Rough figures, taken from calculations and perturbed at random

At the approximate HSE06 level, a nitrogen atom occupying an oxygen lattice site paired with a vacancy on the oxygen sublattice (N_O–V_O) in monoclinic HfO2 shows a (4+/3+) charge transition level below the CBM of 4.38 eV. According to approximate HSE06, a vacancy on the lanthanum sublattice paired with a vacancy on the oxygen sublattice (V_La–V_O) in hexagonal La2O3 in P-3m1, #164 (remark: the host may rearrange around v_La–v_O(+2); a lower state of v_La–v_O(+2) may be missing; the host may rearrange around v_La–v_O(+1)) has a (2+/+) charge transition level below the CBM of 4.34 eV.